Within ML-r2SCAN meta-GGA, Rb₃NaTiO₄ (P2₁/c) is found to have a predicted lowest direct bandgap of 4.08 eV.